Surrogate-model predictions

We ran ML-estimated r²SCAN+rVV10 on the HoTl(111)/MgO2H2(0001) interface (remark: this method failed a lab check: work of separation) and found that its work of separation is 1 J/m².
We ran ML-estimated r²SCAN+rVV10 on the TbMg(100)/Sr2Sn(001) interface (remark: this method failed a lab check: work of separation) and found that its work of separation is 1.3 J/m².